compound, space group, functional, electron density of states mass [m_e]
La₃InFe₄O₁₂, Pm, ML-r²SCAN+U, 10